Calculated results with some random noise added

| Crystal | Space group | Case | Functional | Transition level ε(0/2+) measured from the VBM [eV] |
|---|---|---|---|---|
| wurtzite GaN | P63mc | O on N's site next to interstitial H | approximate HSE06 | 2.1 |